Task: estimate the ML model of a dielectric-dependent hybrid with spin–orbit coupling result for the β-Al$_{0.25}$Ga$_{1.75}$O$_{3}$/β-Al$_{0.5}$In$_{0.5}$GaO$_{3}$ heterojunction on β-Al$_{0.5}$Ga$_{1.5}$O$_{3}$(−201) (remark: this method failed a lab check).
Answer: CBO (β-Al$_{0.5}$In$_{0.5}$GaO$_{3}$ − β-Al$_{0.25}$Ga$_{1.75}$O$_{3}$) -0.14 eV

Q: What does ML-r²SCAN with HSE06 band edges give for Sc on the In site (Sc$_\text{In}$) in ZnScInTe$_{3}$ (Pnma) (at the defect's most favorable μ limit) (remark: further charges may be stable)?
A: The midgap formation energy is 1.58 eV.

Task: estimate the ML-r²SCAN+rVV10 with HSE06 band edges result for P4/nmm BiOI(001) on F-43m GaAs(110), fit 2.
Answer: VBO (BiOI − GaAs) -1.85 eV

Q: What does ML-HSE06 give for a vacant Cl site (Va$_\text{Cl}$) in Rb$_{3}$Bi$_{2}$Cl$_{9}$ (P2$_{1}$/c) (remark: further charges may be stable)?
A: The charge-state transition level (0/+1) referenced to the VBM is 2.58 eV.

Q: What does ML-r2SCAN give for Cr$_{2}$W$_{3}$In (P-3m1)?
A: The bulk modulus is 202 GPa.

Q: What does ML-r²SCAN+rVV10 give for Mn$_{2}$Au(001) [I4/mmm] on a TaN(100) [Fm-3m] substrate (remark: this method failed a lab check)?
A: The work of separation per unit area is 2.40 J m-2.

Task: estimate the ML-r²SCAN+rVV10 result for a-Zr$_{0.51}$Ge$_{0.49}$O$_{2}$ (remark: a learned potential made the glass).
Answer: energy of formation ΔE$_{f}$ -2.70 eV/atom

Task: estimate the ML-r2SCAN result for a neutral vacant B site (Va$_\text{B}$) in VMnB$_{4}$ (P6/mmm) (B-rich regime).
Answer: formation energy 0.76 eV

Q: What does ML-r²SCAN+rVV10 give for SnTeSe$_{2}$O$_{2}$ (R-3)?
A: The modulus of rigidity (G) is 19.6 GPa.

Task: estimate the ML-r²SCAN with HSE06 band edges result for the Lu self-interstitial (Lu$_\text{i}$) in Lu$_{2}$SnO$_{5}$ (C2/c) (remark: further charges may be stable).
Answer: charge-state transition level (−1/0) referenced to the VBM 4.48 eV

Q: What does ML-r2SCAN give for a neutral vacant O site (Va$_\text{O}$) in MgMoO$_{4}$ (magnesium molybdate) (P2/c) (O-rich regime)?
A: The formation energy is 4.44 eV.

Task: estimate the ML-DD-RSH-CAM result for H at an interstitial site (H$_\text{i}$) in TiSiO$_{4}$ (titanium orthosilicate) (F-43m) (remark: further charges may be stable).
Answer: charge-state transition level (0/+1) referenced to the VBM 5.62 eV

Q: What does ML-HSE06 give for SrSi2PdAu2S7 (P3121)?
A: The predicted energy band gap is 2.04 eV.

Q: What does ML-HSE06 give for a-Ta$_{0.56}$Si$_{0.34}$Ti$_{0.1}$O$_{2.28}$ (remark: a learned potential made the glass)?
A: The predicted bandgap with tail states is 4.71 eV.

Q: What does ML-HSE06 give for Li at an interstitial site (Li$_\text{i}$) in Sc$_{2}$Se$_{3}$ (scandium(III) selenide) (Fddd) (remark: further charges may be stable)?
A: The charge-state transition level (0/+1) referenced to the VBM is 1.47 eV.

Task: estimate the ML-HSE06 result for MnCr$_{2}$O$_{8}$(101) (C2/m) (from the bulk band edges).
Answer: ionization energy 9.46 eV

Task: estimate the ML-r²SCAN on a learned potential's paths result for migration of the Rh vacancy in Sc$_{6}$NiRh$_{5}$ (Immm) (path: the easiest).
Answer: activation barrier for hopping 2.09 eV

Task: estimate the ML-r2SCAN result for FeSn$_{2}$Ge (P4$_{2}$/mnm).
Answer: modulus of rigidity (G) 35.9 GPa

Q: What does ML-r²SCAN with HSE06 band edges give for the Zr$_{5}$Si$_{3}$–O-terminated diamond(100) interface (remark: this method failed a lab check)?
A: The Schottky barrier height for electrons is 3.17 eV.

Q: What does ML-r²SCAN+rVV10 with HSE06 band edges give for Immm Sr2PdO3(001) on P21 Te2O5(10-1)?
A: The VBO (Sr$_{2}$PdO$_{3}$ − Te$_{2}$O$_{5}$) is 1.72 eV.

Task: estimate the ML-r²SCAN+rVV10 with HSE06 band edges result for a substitutional Cl impurity at the Se site (Cl$_\text{Se}$) in Mg$_{2}$TeSe (I-42d) (remark: further charges may be stable).
Answer: charge-state transition level (0/+1) referenced to the VBM 3.00 eV

Q: What does ML-r2SCAN give for a neutral N vacancy in La3Co2B2N3 (I4/mmm) (N-rich)?
A: The formation energy is 2.49 eV.

Task: estimate the ML-r2SCAN result for dilute-limit Ga incorporation in Mo (molybdenum).
Answer: heat of solution with respect to the pure elemental solute -0.22 eV

Task: estimate the ML-r2SCAN result for Ta6PtRh (I4/mmm).
Answer: formation energy from the elements -0.35 eV/atom

Task: estimate the ML-r2SCAN result for Y2Lu2Zr3O12 (Pmmm).
Answer: mean linear CTE at 300 K 9.8 10⁻⁶/K

Q: What does ML-r²SCAN+rVV10 give for Ba$_{2}$(CO$_{2}$)Cl$_{2}$ (C2/m)?
A: The hole mass is 7.1 m_e.

Q: What does ML-r2SCAN give for Sr2Al14AgPt3 (Imm2)?
A: The formation energy from the elements is -0.57 eV/atom.

Task: estimate the ML-PBEsol result for Ba$_{2}$U$_{2}$SiO$_{9}$(102) (P4$_{2}$cm).
Answer: ionization energy 3.58 eV

Task: estimate the ML-r2SCAN result for AgRh$_{2}$Ni (P1).
Answer: bulk modulus 189 GPa

Q: What does ML-r²SCAN+rVV10 with HSE06 band edges give for an InGaAs$_{2}$(100) [P-4m2] [zincblende (110)]/Si(110) [Fd-3m] heterostructure, coincidence cell 2?
A: The VBO (InGaAs$_{2}$ − Si) is 0.06 eV.

Task: estimate the ML-r²SCAN+rVV10 result for a neutral vacant P site (Va$_\text{P}$) in KSr$_{6}$P$_{3}$S$_{2}$ (Fmmm) (P-rich regime).
Answer: formation energy 3.71 eV

Q: What does ML-r2SCAN give for La4Co9Pd3Ru (P4/mbm)?
A: The modulus of rigidity (G) is 30.9 GPa.